Approximate values from a learned model

ML-DFT (r2SCAN) run on CoCrZn2Mg2As6 (#8) finished: bulk modulus B = 68 GPa
ML-DFT (r2SCAN) run on Zn2PbAgO4 (#121) finished: bulk modulus B = 103 GPa
ML-DFT (r2SCAN) run on Ga5Ti2Mg (#139) finished: bulk modulus B = 99 GPa
ML-DFT (r2SCAN) run on Tb2Pd12P7 (P-6) finished: bulk modulus B = 158 GPa
ML-DFT (r2SCAN) run on TaNb15 (Cmmm) finished: bulk modulus B = 176 GPa
ML-DFT (r2SCAN) run on Cu3C (#182) finished: bulk modulus B = 158 GPa
ML-r2SCAN+U run on Ga2CoI9 (#12) finished: bulk modulus B = 9 GPa
ML-DFT (r2SCAN) run on Cr6BaS8 (#148) finished: bulk modulus B = 52 GPa
ML-DFT (r2SCAN) run on VLa4Si3 (#25) finished: bulk modulus B = 56 GPa
ML-DFT (r2SCAN) run on CaCrIrO6 (P-31c) finished: bulk modulus B = 103 GPa
ML-DFT (r2SCAN) run on MoThSi3 (#107) finished: bulk modulus B = 143 GPa
ML-r2SCAN+rVV10 run on TmLa6Sb8 (#225) finished: bulk modulus B = 56 GPa
ML-DFT (r2SCAN) run on AlCr3Fe3GePt56 (#12) finished: bulk modulus B = 252 GPa
ML-DFT (r2SCAN) run on huntite-type neodymium gallium borate finished: bulk modulus B = 189 GPa
ML-DFT (r2SCAN) run on In2Pd4LaCa (#187) finished: bulk modulus B = 71 GPa
ML-DFT (r2SCAN) run on Hg7RhAs16 (#1) finished: bulk modulus B = 33 GPa
ML-DFT (r2SCAN) run on Sr2PtAg (Amm2) finished: bulk modulus B = 42 GPa
ML-r2SCAN+U run on Ru2RbCs3O8 (#164) finished: bulk modulus B = 25 GPa
ML-DFT (r2SCAN) run on Al4MgLa (#216) finished: bulk modulus B = 68 GPa
ML-r2SCAN+U run on Sc2AlTbO6 (R3) finished: bulk modulus B = 178 GPa
ML-DFT (r2SCAN) run on La2Ga3Si (P-6m2) finished: bulk modulus B = 76 GPa
ML-DFT (r2SCAN) run on CaYAgIn (F-43m) finished: bulk modulus B = 54 GPa
ML-DFT (r2SCAN) run on Ru5Ta2B2As (#127) finished: bulk modulus B = 294 GPa
ML-DFT (r2SCAN) run on Cr2Fe2O5 (#84) finished: bulk modulus B = 178 GPa
ML-DFT (r2SCAN) run on TlH5P2O8 (#15) finished: bulk modulus B = 18 GPa
ML-r2SCAN+U run on Ga2CoAt9 (#12) finished: bulk modulus B = 12 GPa
ML-DFT (r2SCAN) run on SnTa4C2P (#12) finished: bulk modulus B = 207 GPa
ML-r2SCAN+U run on TiRuO4 (C2/m) finished: bulk modulus B = 202 GPa
ML-DFT (r2SCAN) run on NbAg2P (#123) finished: bulk modulus B = 123 GPa
ML-DFT (r2SCAN) run on Y2Sc2Ge2N (I4/mmm) finished: bulk modulus B = 98 GPa
ML-DFT (r2SCAN) run on ZrMnSr2S5 (#36) finished: bulk modulus B = 42 GPa
ML-DFT (r2SCAN) run on MgCa5O6 (#12) finished: bulk modulus B = 123 GPa